Machine-learning estimates, not calculations

crystal & space group & case & theory & result \\
\hline
zinc-blende InP & - & diffusion of the W$_\text{In}$-V$_\text{In}$ complex, 2- charge state & surrogate DFT (r2SCAN) & migration barrier 2.15 eV \\
Si-I & - & Zn$_\text{Si}$–Fe$_\text{i}$ & ML-predicted hybrid DFT (HSE06) & E$_{bind}$ for E$_F$ at the CBM (energy cost of separating the pair) 0.88 eV \\
wurtzite BeO & - & diffusion of the P$_\text{Be}$-V$_\text{Be}$ complex, 1+ charge state & ML-hybrid DFT (HSE06) & migration barrier 3.05 eV \\
alpha-quartz SiO$_2$ & - & F$_\text{O}$–S$_\text{O}$ & surrogate hybrid DFT (HSE06) & E$_{bind}$ for neutral defects (energy cost of separating the pair) 0.53 eV \\
monoclinic Ga$_2$O$_3$ & - & Mo$_\text{Ga}$–Mo$_\text{Ga}$ & ML-predicted hybrid DFT (HSE06) & E$_{bind}$ for E$_F$ at the CBM (energy cost of separating the pair) 0.19 eV \\
CuAu-I ordered InGaAs2 & P-4m2 & Ag on Ga's site next to Be on Ga's site, an ordered alloy & estimated hybrid DFT (HSE06) & E$_{bind}$ for Ag$_\text{Ga}^{×}$ + Be$_\text{Ga}$′ → (Ag$_\text{Ga}$-Be$_\text{Ga}$)′ (energy cost of separating the pair) 0.08 eV \\
hexagonal La2O3 & P-3m1 & Ga on La's site next to interstitial Be & ML-hybrid DFT (HSE06) & E$_{bind}$ for Ga$_\text{La}^{×}$ + Be$_\text{i}^{••}$ → (Ga$_\text{La}$-Be$_\text{i}$)$^{••}$ (energy cost of separating the pair) 0.75 eV \\
α-Al2O3 & R-3c & Be on Al's site next to Cl on O's site & ML-hybrid DFT (HSE06) & E$_{bind}$ for Be$_\text{Al}$′ + Cl$_\text{O}^{•}$ → (Be$_\text{Al}$-Cl$_\text{O}$)$^{×}$ (energy cost of separating the pair) 1.54 eV \\